ML-r2SCAN gives Ti4Nb3As (P4/mmm) a permittivity at 633 nm (ε1) of -4.3.
ML-r2SCAN predicts that Na₂ZrTeSe₆ (R3̄) (at 300 K) has a median free path (heat carriers) of 11.6 nm.
ML-r²SCAN+rVV10 gives NbOCl₃ (C2) a widest phonon gap of 161 cm-1.
ML-DD-r²SCANH with spin-orbit coupling predicts that BaNiSnGeO₆ (P1̄) has an excess of the least direct gap over the band gap by DD-r2SCANH of 0.086 eV.